Formula  Symmetry  Method  Reflectance (450 nm) [%]
B1 Ni3 Y1  P6̄2m  ML-DFT (r2SCAN)  55.9
LiGe2Mo8Os3  R-3m  ML-DFT (r2SCAN)  59.0
Ga7 Sc1  Fm3̄m  ML-DFT (r2SCAN)  80.1
Al11 Ni1 Pd1 Ru3  C2  ML-DFT (r2SCAN)  46.7
Mg1 O8 W6  R3̄  ML-DFT (r2SCAN)  35.7
Te10 Ti2 V5 W3  Amm2  ML-DFT (r2SCAN)  44.0
Cr1 Cu3 Zn1  Cmcm  ML-DFT (r2SCAN)  55.1
Y3Co2Ag  P4/mmm  ML-DFT (r2SCAN)  46.3
Ca2Pt4Sn3Ge  P-4m2  ML-DFT (r2SCAN)  46.1
Sr3Ni3Ga4  C2/m  ML-DFT (r2SCAN)  47.5
Ge4 Lu6 Sc2 Ti3  P2/m  ML-DFT (r2SCAN)  45.9
ThCu4Ag  F-43m  ML-DFT (r2SCAN)  53.6
Ca3 Cu1 In2 Pb2 Sb3  P1  ML-DFT (r2SCAN)  53.5
Ge4 Ir4 Y1 Zr1  P4/mmm  ML-DFT (r2SCAN)  44.2
Al3 Cu1 Nb3 Tl2  P6̄2m  ML-DFT (r2SCAN)  50.8
Fe1 Mg4 Sc5  P4/mmm  ML-DFT (r2SCAN)  50.2
FeCoAl4  P4/mmm  ML-DFT (r2SCAN)  46.9
As2 Cr2 K1 S4  P3̄m1  ML-DFT (r2SCAN)  33.1
Cu8 In7 Rh1 S8 Se8  C2  ML-DFT (r2SCAN)  25.2
Ir3 Pd1 Sc4 Y1  P2₁/m  ML-DFT (r2SCAN)  41.0
Ti2NiPtCu2Al2  P-4m2  ML-DFT (r2SCAN)  42.9
La2 Pd1 Pt2 Rh1 Y2  C2  ML-DFT (r2SCAN)  45.0
Hf2 N1 Zn2 Zr2  Pm  ML-DFT (r2SCAN)  47.6
Al7 Ba2 Mo1  P4mm  ML-DFT (r2SCAN)  56.1